Learned estimates of DFT results for materials that may not exist (not first-principles results):

Formula, Space group, Theory, Remark, Result
TiAg2BaSe4, "I222, orthorhombic", ML-r²SCAN+rVV10 and r²SCAN, -, maximum thickness-shear-mode (TSM) coupling coefficient k² 2 %
Ce12Mn3FeC12, Cmcm, ML-r2SCAN, "probably metallic, and in good metals electrons carry most of the heat", minimum lattice thermal conductivity 0.8 W/m·K